Machine-learning estimates, not calculations

Fm-3m Pb(111) on P-3m1 Sb2Te(0001); surrogate r²SCAN+rVV10; interface separation energy 0.55 J/m²
film of Zn(0001) on LaCuO3(10-14); surrogate r²SCAN+rVV10; interface separation energy 1.94 J/m²
film of NiB(010) on ZrTe(10-10); surrogate r²SCAN+rVV10; interface separation energy 0.84 J/m²
film of Nb3B2(110) on YSb(100); surrogate r²SCAN+rVV10; interface separation energy 2.43 J/m²